These calculated values have been blurred a little, so none is exact

Crystal, Case, Method, Transition level for +2/+1 relative to the VBM [eV]
monoclinic HfO2, O_i interstitial, approximate HSE06, 0.73